Surrogate-model predictions

| crystal | system | functional | remark | result |
|---|---|---|---|---|
| monoclinic HfO2 | first-neighbour pair formed by the Ag-on-Hf substitution and W substituting for Hf | surrogate HSE06 | shallow levels aren't counted | transition level below conduction band (+2/+1) 5.23 eV |
| 4H-silicon carbide | defect pair of C-site S and an interstitial vanadium atom | ML-predicted HSE06 | - | binding energy (positive if they attract) (Fermi level at mid-gap) -0.4 eV |